Rough figures, taken from calculations and perturbed at random

approximate HSE06 predicts that a C_{i}-N_{Si} pair in diamond cubic silicon (Fd-3m) has a binding energy of the complex (positive if bound) for N_{Si}⁰ + C_{i}⁰ → (N_{Si}-C_{i})⁰ of 3.5 eV.
approximate HSE06 predicts that migration of the In_{Zn}–V_{Zn} pair in wurtzite zinc oxide (P6_3mc) (1- charge state) has a migration energy for two-dimensional diffusion in the (0 0 1) plane of 1.16 eV.